compound	theory	remark	result
a-Ca0.8Sn0.2O1.2 gate dielectric on SiGe	ML-r²SCAN with hybrid band edges	a learned potential made the glass; this method failed a lab check	conduction band offset (CBO, Ca0.8Sn0.2O1.2 relative to SiGe) 0.92 eV
a-AlScO3 gate dielectric on SiGe3	ML-r²SCAN with hybrid band edges	a learned potential made the glass; this method failed a lab check	conduction band offset (CBO, AlScO3 relative to SiGe3) 2.54 eV
a-CaO gate dielectric on 4H-SiC	ML-r²SCAN with hybrid band edges	a learned potential made the glass; this method failed a lab check	conduction band offset (CBO, CaO relative to 4H-SiC) -0.60 eV
a-Nb0.5Zr0.5O1.37N0.59 gate dielectric on 1L-WSe2	ML-r²SCAN with hybrid band edges	a learned potential made the glass; this method failed a lab check	conduction band offset (CBO, Nb0.5Zr0.5O1.37N0.59 relative to WSe2) -0.21 eV
a-Sc0.8Al0.2O1.5 gate dielectric on 4H-SiC	ML-r²SCAN with hybrid band edges	a learned potential made the glass; this method failed a lab check	conduction band offset (CBO, Sc0.8Al0.2O1.5 relative to 4H-SiC) 0.80 eV
a-Ta0.8P0.2O2.5 gate dielectric on 4H-SiC	ML-r²SCAN with hybrid band edges	a learned potential made the glass; this method failed a lab check	conduction band offset (CBO, Ta0.8P0.2O2.5 relative to 4H-SiC) 0.71 eV
a-Ga2Hf2O7 gate dielectric on SiGe3	ML-r²SCAN with hybrid band edges	a learned potential made the glass; this method failed a lab check	conduction band offset (CBO, Ga2Hf2O7 relative to SiGe3) 1.44 eV
a-Hf0.9Tb0.1O1.95 gate dielectric on InGaAs2	ML-r²SCAN with hybrid band edges	a learned potential made the glass; this method failed a lab check; 4f levels left out	conduction band offset (CBO, Hf0.9Tb0.1O1.95 relative to InGaAs2) 2.87 eV
amorphous Si1O0.44N1.04 on monolayer WSe2	ML-r²SCAN with hybrid band edges	a learned potential made the glass; this method failed a lab check	conduction band offset (CBO, Si1O0.44N1.04 relative to WSe2) 1.57 eV
a-Si0.9Nb0.1O1.25N0.53 gate dielectric on 4H-SiC	ML-r²SCAN with hybrid band edges	a learned potential made the glass; this method failed a lab check	conduction band offset (CBO, Si0.9Nb0.1O1.25N0.53 relative to 4H-SiC) 1.47 eV
amorphous Hf0.9Si0.1O2 on monolayer MoSe2	ML-r²SCAN with hybrid band edges	a learned potential made the glass; this method failed a lab check	conduction band offset (CBO, Hf0.9Si0.1O2 relative to MoSe2) 1.91 eV
a-Dy0.5Er0.5O0.91N0.39 gate dielectric on 4H-SiC	ML-r²SCAN with hybrid band edges	a learned potential made the glass; this method failed a lab check; 4f levels left out	conduction band offset (CBO, Dy0.5Er0.5O0.91N0.39 relative to 4H-SiC) -0.31 eV